| compound | space group | system | theory | formation energy [eV] |
|---|---|---|---|---|
| tetragonal ordered Cd0.5Mg0.5S | P-4m2, tetragonal | neutral sulfur-site vacancy (V_S), S-rich | ML-HSE | 3.40 |
| orthorhombic SbBO4 | Cmce, orthorhombic | neutral oxygen-site vacancy (V_O), O-rich | ML-r²SCAN | 2.95 |
| monoclinic sodium tantalum sulfide Na7TaS6 | Pc, monoclinic | neutral sodium-site vacancy (V_Na), Na-rich | ML-r²SCAN | 2.94 |
| monoclinic sodium zinc oxide Na4ZnO3 | Cc, monoclinic | neutral oxygen-site vacancy (V_O), O-rich | ML-r²SCAN | 4.18 |